Estimates, from a fitted model

Columns: ML-estimated highest phonon frequency ω_max [cm⁻¹]; ML-estimated Debye temperature [K]; ML-estimated volume per atom [Å^3]
LiONa is 470 631 11.0
WPtCu2MnS6 is 450 227 20
MnHo6Te2 is 180 197 27
ZnNa14Ge16 is 310 244 26
Li2.47Mn3Ni0.53O8 is 670 556 9.5
TbB2C is 1300 611 11.1
Ce0.98Er0.02O2N0.0042 is 500 452 13.3
Ba2.1MgSr0.9Ta2O9 (space group P-3m1, No. 164) is 820 416 13.6
Na2PtCl6 is 350 175 24
EuP2Ga5 is 310 278 20
Ca2As0.57P1.43O7 is 1100 533 12.4
Y2Te5Sn2 (space group P-3m1, No. 164) is 160 192 32
Sm2Pt6Ge3 is 230 230 17.8
Na3SbSe1.8Te1.2 is 210 175 28
CuFe3C2 is 750 471 9.9
VGaMoO6 is 860 552 10.6
YKSe2 is 200 256 29
Ba3Ho1.6Dy2.4O9 is 670 358 16.8
La2P3As7 (space group C2/c, No. 15) is 380 266 23
AgKSi2 is 580 236 28
Sc4AsTe3 is 260 279 24
Cs2SiTe3 is 410 107 44
Cu2Ce2I4O15 is 840 270 15.1
Bi1.96In0.04Se3 is 180 174 28